| crystal | space group | method | permittivity at 633 nm (ε1) |
|---|---|---|---|
| OsCu2Zn | I-4m2 | ML-r²SCAN | -0.5 |
| ScZnPt4Ga2 | P3m1 | ML-r²SCAN | -2.8 |
| TiNbCAs | P-6m2 | ML-r²SCAN | 1.9 |
| LaCa2Bi2 | Cmcm | ML-r2SCAN+rVV10 | 10.8 |
| TiMnGa2 | I4/mmm | ML-r²SCAN | 3.1 |
| Ag4Au3Bi | Immm | ML-r²SCAN | -16.4 |
| NdPa2Si2 | I4/mmm | ML-r²SCAN | 3.4 |
| ScCoCuAg | F-43m | ML-r²SCAN | -6.1 |
| K2Na3Co10Ge4Se6 | I4/mmm | ML-r²SCAN | 4.1 |
| Mg2Pt3In5 | Cmc21 | ML-r²SCAN | -10.3 |
| Zr4PtSi | P4/mcc | ML-r²SCAN | -2.4 |
| Nb2PtSe2O4 | C2/m | ML-r2SCAN+rVV10 | 9.0 |
| La11Ni3Bi17Pt6 | Cc | ML-r2SCAN+rVV10 | 3.0 |
| Hf4Co | Cmcm | ML-r²SCAN | -0.4 |
| Y2RuGa4Si2 | I4/mmm | ML-r²SCAN | 2.1 |
| Ba5Ga9Cu6 | C2/c | ML-r²SCAN | -3.2 |
| LaNi2SnGe | P4/nmm | ML-r²SCAN | -0.7 |
| CrAu8Ga2 | C2/m | ML-r²SCAN | -13.9 |
| BaNiAgGe2 | I-4m2 | ML-r²SCAN | 1.0 |
| IrCr3Pt4 | I4/mmm | ML-r²SCAN | -2.5 |
| YCuZnSi2 | P42/mnm | ML-r²SCAN | 4.7 |
| Sc2Pt5Cu5 | Pmmm | ML-r²SCAN | -6.3 |
| Zr2RhPdZn | Imm2 | ML-r²SCAN | 0.6 |
| Nd2Zn15Si2 | R-3m | ML-r²SCAN | -0.6 |
| MgPrAu | P63/mmc | ML-r²SCAN | -6.6 |
| NbIn3 | Pm-3m | ML-r²SCAN | 8.0 |
| TiSnTe2 | P31 | ML-r2SCAN+rVV10 | 7.0 |
| Sr3RuAu2 | Cmmm | ML-r²SCAN | -6.2 |
| YNiPt11 | C2/m | ML-r²SCAN | -13.5 |
| Y2Rh2Pt | C2/c | ML-r²SCAN | 2.3 |
| cubic scandium dodecaboride | - | ML-r²SCAN | 7.5 |
| Ni3Pt | P3121 | ML-r²SCAN | -15.0 |